# Estimates from a network trained on simulations (not simulated directly)

| compound | symmetry | functional | workfunction [eV] |
|---|---|---|---|
| (11-22) Pd5Pt surface | P6/mmm | ML-DFT (PBEsol) | 5.23 |